Properties predicted by machine learning for known or invented materials (not simulated directly):

According to ML-r2SCAN, the (001) face of orthorhombic Sn2NbTi (space group Pmm2, #25) has an E_surf of 0.90 J/m^2.
At the ML-r2SCAN+rVV10 level, tetragonal KCs2SiF7 (space group P4/mbm, #127) (remark: without LO-TO splitting) shows a highest-frequency Γ mode without LO–TO splitting of 739 cm⁻¹.